hexagonal Nb2AlC(0001)/tetragonal YPO4(100) interface | ML-r2SCAN+rVV10 (remark: this method failed a lab check) | ideal work of separation (W_sep): 1.4 J/m2
F-43m ThNiSn(110) on I41/amd ThSiO4(100) | ML-r2SCAN+rVV10 (remark: this method failed a lab check) | ideal work of separation (W_sep): 1.5 J/m2
orthorhombic Ga(001)/trigonal PtS2(0001) interface | ML-r2SCAN+rVV10 (remark: this method failed a lab check) | ideal work of separation (W_sep): 0.6 J/m2
orthorhombic CuTe(001)/trigonal Sm2O2S(0001) interface | ML-r2SCAN+rVV10 (remark: this method failed a lab check) | ideal work of separation (W_sep): 0.4 J/m2
Fm-3m LiCl(100) on P2/c ZnWO4(010) | ML-r2SCAN+rVV10 (remark: this method failed a lab check) | ideal work of separation (W_sep): 0.6 J/m2
Pnma LaYO3(100) on R-3m NaErS2(10-14) | ML-r2SCAN+rVV10 (remark: this method failed a lab check) | ideal work of separation (W_sep): 1.0 J/m2
cubic ZnGa2O4(111)/tetragonal Cu2CdSiTe4(110) interface | ML-r2SCAN+rVV10 (remark: this method failed a lab check) | ideal work of separation (W_sep): 1.5 J/m2
tetragonal AlInAs2(100) [zincblende (110)]/cubic Ca3BiN(110) interface | ML-r2SCAN+rVV10 (remark: this method failed a lab check) | ideal work of separation (W_sep): 0.7 J/m2
Fd-3m NdPt2(110) on P6222 CrSi2(10-10) | ML-r2SCAN+rVV10 (remark: this method failed a lab check) | ideal work of separation (W_sep): 3.6 J/m2
trigonal Ti6O(0001)/cubic GeTe(100) interface | ML-r2SCAN+rVV10 (remark: this method failed a lab check) | ideal work of separation (W_sep): 2.9 J/m2
cubic FeSi(110)/cubic ZrW2(111) interface | ML-r2SCAN+rVV10 (remark: this method failed a lab check) | ideal work of separation (W_sep): 5.3 J/m2
rhombohedral BaTiF6(01-12)/W(110) (Im-3m) interface, lattice match 3 | ML-r2SCAN+rVV10 (remark: this method failed a lab check) | ideal work of separation (W_sep): 0.9 J/m2
cubic Tm2O3(110)/orthorhombic SiSe2(100) interface | ML-r2SCAN+rVV10 (remark: this method failed a lab check) | ideal work of separation (W_sep): 0.3 J/m2
SiO2(001) (P4_12_12)/orthorhombic CdP2(100) interface | ML-r2SCAN+rVV10 (remark: this method failed a lab check) | ideal work of separation (W_sep): 1.2 J/m2
Pm-3m RuAl(110) on Pnna GeAsSe(001) | ML-r2SCAN+rVV10 (remark: this method failed a lab check) | ideal work of separation (W_sep): 1.7 J/m2
monoclinic HgCdO2(100)/tetragonal SnO2(110) interface, lattice match 2 | ML-r2SCAN+rVV10 (remark: this method failed a lab check) | ideal work of separation (W_sep): 1.1 J/m2
cubic RuAl(110)/rhombohedral ZnGeO3(0001) interface, lattice match 2 | ML-r2SCAN+rVV10 (remark: this method failed a lab check) | ideal work of separation (W_sep): 1.3 J/m2
GaSe(0001) (P-6m2)/tetragonal Ba2TiSi2O8(100) interface | ML-r2SCAN+rVV10 (remark: this method failed a lab check) | ideal work of separation (W_sep): 0.3 J/m2
hexagonal PrBr3(10-10)/cubic CaTe(100) interface | ML-r2SCAN+rVV10 (remark: this method failed a lab check) | ideal work of separation (W_sep): 0.2 J/m2
orthorhombic Sb2S3(101)/orthorhombic ScAlN2(010) [wurtzite (10-10)] interface | ML-r2SCAN+rVV10 (remark: this method failed a lab check) | ideal work of separation (W_sep): 1.3 J/m2
hexagonal YSi2(10-11)/cubic Ta(110) interface | ML-r2SCAN+rVV10 (remark: this method failed a lab check) | ideal work of separation (W_sep): 3.6 J/m2
I4/mmm Rb2HgO2(001) on Fd-3m Ge(110), fit 3 | ML-r2SCAN+rVV10 (remark: this method failed a lab check) | ideal work of separation (W_sep): 0.3 J/m2
tetragonal MoSi2(001)/cubic YH2(111) interface | ML-r2SCAN+rVV10 (remark: this method failed a lab check) | ideal work of separation (W_sep): 2.4 J/m2
Fm-3m Co2MnSn(111) on P42/mnm IrO2(110) | ML-r2SCAN+rVV10 (remark: this method failed a lab check) | ideal work of separation (W_sep): 3.6 J/m2